Estimates for ideal, clean interfaces

- hexagonal TiB$_2$ (10$\bar{1}$1) on top of rhombohedral InF$_3$ (10$\bar{1}$4): surrogate r2SCAN+rVV10 (remark: this method failed a lab check: work of separation) work of separation 1.83 J/m²
- orthorhombic MoP$_2$ (111) on top of orthorhombic InS (100): surrogate r2SCAN+rVV10 (remark: this method failed a lab check: work of separation) work of separation 0.56 J/m²